Estimates from a network trained on simulations:

ML-r2SCAN meta-GGA run on a-Al0.73Si0.13Y0.08Sc0.06O1.565 (remark: a learned potential made the glass) finished: predicted bandgap with tail states = 4.31 eV
ML-r2SCAN+rVV10 with HSE06 band edges run on zirconium silicon sulfide–1L tin monosulfide interface (remark: this method failed a lab check) finished: electron barrier height = 1.63 eV
ML-DD-RSH-CAM run on RuIn3 (space group P42/mnm), Sn dopant on an In site (Sn_In) (remark: further charges may be stable) finished: charge-state transition level (+1/0) referenced to the VBM = 0.47 eV
ML-r2SCAN meta-GGA run on La3Ag4 (space group Immm) finished: unscreened plasma frequency = 3.32 eV
ML-r2SCAN+U+rVV10 run on SnSiO3 (space group I4/m) finished: average electron effective mass = 0.94 mₑ
ML-r2SCAN meta-GGA run on MgPd2Li6 (space group C2/m) finished: unscreened plasma frequency = 5.59 eV
ML-r2SCAN+rVV10 run on a-Ti0.74Ga0.26O1.87 (remark: a learned potential made the glass) finished: mass density ρm = 4.19 g/cm³
ML-r2SCAN meta-GGA run on Ti2ZrRh (space group P4/mmm) finished: K0 = 136 GPa
ML-r2SCAN meta-GGA run on Cd3Y on amorphous ZrO2 (remark: a learned potential made the glass; this method failed a lab check) finished: effective work function (EWF) = 3.61 eV
ML-r2SCAN meta-GGA run on Ba6CrAu3 (space group P21/c) finished: heat of formation = -0.41 eV/atom
ML-r2SCAN+rVV10 run on a-Nb0.6Zr0.4O2.3 (remark: a learned potential made the glass) finished: mass density ρm = 4.83 g/cm³
ML-r2SCAN with hybrid band edges run on amorphous calcium zirconate in contact with 1L tungsten diselenide (remark: a learned potential made the glass; this method failed a lab check) finished: conduction band offset Ec(CaZrO3) − Ec(WSe2) = 2.53 eV
ML-HSE06 hybrid DFT run on In3Ga5As8 (space group P-4) finished: heat of formation = -0.40 eV/atom
ML-r2SCAN meta-GGA run on (311) Mg25Al2O28 surface (space group C2/m) finished: IP = 5.06 eV
ML-r2SCAN meta-GGA run on BaCaNdAlSe5 (space group Fmmm), neutral Se vacancy (V_Se), Se-rich finished: defect formation enthalpy ΔHf = 2.99 eV
ML-r2SCAN+rVV10 run on Sr3La2In2Se4S7 (space group P-1) finished: hole effective mass mp* = 1.50 mₑ